# Surrogate-model predictions for real and hypothetical materials

[ML-r²SCAN] C₁₃H₁₄N₄OS (space group P2₁, monoclinic), point defect V_O×, O-rich: formation enthalpy = 2.76 eV
[ML-r2SCAN+rVV10] Sn₂RuS₆ (space group P3, trigonal): ΔE_f = -0.42 eV/atom